Output of a DFT surrogate for known or invented materials (not calculations):

Compound & Space group & System & Theory & Result \\
\hline
BaNb3Te6 & P6_322, no. 182 & - & ML-r²SCAN, from the Fermi surface & average plasma frequency 1.63 eV \\
TbCrN2 & R-3m, no. 166 & - & ML-r²SCAN & shear modulus 148 GPa \\
NaAg3Cd(CN)6 & P312 & - & ML-r²SCAN & CBM effective mass 0.66 m0 \\
YPt2Al2 & P4/nmm, no. 129 & (201)-oriented surface & an ML model of the study of adsorption in HSE06+D4 (starting from r²SCAN's structures) & ΔE_ads of F (HSE06-D4) -2.39 eV \\